Source of all values: a machine-learned model estimating the named method's output, not calculations or measurements. Some random noise has been added.

Going by estimated HSE06, the binding energy (separated minus paired, all defects neutral) for interstitial Pd and interstitial N in adjacent positions in the hexagonal La2O3 lattice should be 3.9 eV.
With the estimated HSE06 functional, the binding energy (cost of moving the two defects far apart, all species neutral) for a defect pair in SrTiO3 (I4/mcm) with the V_Ti defect next to H occupying one O site works out to 3.69 eV.
Result for P at a site normally held by Zn immediately neighbouring the H interstitial in zinc-blende ZnSe, estimated HSE06 level, binding energy (cost of moving the two defects far apart, all species neutral): 2.70 eV.
Applied to La substituting for Y and an extra H atom between lattice sites in adjacent positions in the Y2O3 lattice, estimated HSE06 gives the association energy (energy released on pairing, with all species neutral) as 1.0 eV.
Note that the estimated HSE06 defect-pair binding energy (all species neutral, positive for attraction) for ZnTe containing Al substituting for Zn and C occupying one Te site as nearest neighbours is 2.04 eV.
For reference, the estimated HSE06 pair dissociation energy (energy needed to split the neutral pair into isolated neutral defects) for a complex of substitutional Y on the Zn site and the B interstitial at nearest-neighbour separation in ZnSe is 1.3 eV.
The estimated HSE06 prediction for the neutral complex binding energy of the nearest-neighbour pair of an interstitial Mn atom and one Fe atom in place of a host Zn atom in ZnTe (F-43m) is about 2.2 eV.
